Estimates, from a fitted model

For each compound: ML-estimated band gap [eV]; ML-estimated hardness [GPa]; ML-estimated linear expansion coefficient [10⁻⁶ K⁻¹]; ML-estimated Debye temperature [K]; ML-estimated static dielectric constant
ZnSc2S3.8Se0.2 = 2.03, 4.00, 9, 360, 13.8
Ba5Zr4S13 = 1.37, 2.88, 13, 290, 66
EuTe0.19Se0.81 = 2.07, 1.91, 13, 220, 12.0
Ca2CoSbO6 = 1.93, 11.1, 10, 530, 14.9
Ba2CuAs3 (Fddd) = 0.58, 3.00, 15, 240, 17.5
LiZnAgS2 = 2.59, 1.76, 14, 290, 10.7
RhZn0.3I2.7 = 1.44, 1.65, 20, 140, 8.1
TaPbSe3 = 0.25, 1.85, 13, 170, 40.9
Na0.8Li1.2Zn3Se4O12 = 4.82, 3.08, 21, 320, 8.2
CaMg1.8Zn0.2N2 (P-3m1) = 3.11, 7.7, 11, 630, 15.5
Li3Ta6N11 = 1.38, 15.2, 10, 460, 43.8
Eu5GeCl6O4 = 2.33, 2.85, 16, 240, 9.1
NaH4C3P3O4 = 5.14, 2.62, 27, 310, 4.46
SiH3.2F0.8 = 8.18, 1.20, 31, 240, 3.52
BaHo2S4 = 2.84, 3.20, 12, 270, 13.5
BaAg2SiSe4 = 1.79, 1.66, 15, 180, 11.7
AlAgSiS4 = 3.63, 3.60, 8, 290, 7.6
Ge0.49Sn0.51S = 1.37, 1.01, 14, 240, 24.9
Li0.9Na0.1GaS2 (Pna21) = 3.94, 2.70, 10, 350, 7.7
Cs2NaPSe4 = 2.50, 1.04, 32, 140, 7.8
La0.4Y0.6H3 = 2.28, 5.4, 14, 450, 20.2
Sr2SmInSe5 = 2.28, 2.45, 13, 220, 15.2
CsCu0.1Ag0.9Br2 = 3.39, 0.375, 34, 120, 7.7
Sc2HgO4 = 3.61, 7.1, 7.6, 370, 15.4